Estimates for ideal, clean interfaces

Calculations on a CuAu3 (110) [Pm-3m]/Li2AgSb (110) [F-43m] stack with ML-r2SCAN+rVV10 (remark: this method failed a lab check: work of separation) yield an interfacial work of separation of 1.78 J/m^2. With ML-r2SCAN+rVV10, we obtain for a KTaO3 (110) [Pm-3m]/Mg3Sb2 (0001) [P-3m1] stack an interfacial work of separation of 1.14 J/m^2. With ML-r2SCAN+rVV10, we obtain for a CuAl (001) [C2/m]/NdScO3 (001) [Pnma] stack (remark: this method failed a lab check: work of separation) an interfacial work of separation of 1.67 J/m^2. Calculations on a MnIr (112) [P4/mmm]/Ir3Si (101) [I4/mcm] stack with ML-r2SCAN+rVV10 yield an interfacial work of separation of 4.61 J/m^2. Calculations on a PdGe (111) [Pnma]/SrPd5 (11-21) [P6/mmm] stack with ML-r2SCAN+rVV10 yield an interfacial work of separation of 3.07 J/m^2. With ML-r2SCAN+rVV10, we obtain for I-42d CuPN2(101) on F-43m CdSe(110) an interfacial work of separation of 1.07 J/m^2. Calculations on a CuAlO2 (01-12) [R-3m]/AuBr (001) [P42/ncm] stack with ML-r2SCAN+rVV10 yield an interfacial work of separation of 0.34 J/m^2. With ML-r2SCAN+rVV10, we obtain for a Nb3S4 (11-20) [P63/m]/V3Ge (100) [Pm-3n] stack an interfacial work of separation of 2.3 J/m^2.